Rough figures, taken from calculations and perturbed at random

- baddeleyite-type HfO2, defect pair of Si on the Hf site and Ta on the Hf site (SiHf–TaHf): approximate HSE06 Eb (Fermi level at the host's own trapped hole's level, energy released on pairing) -0.18 eV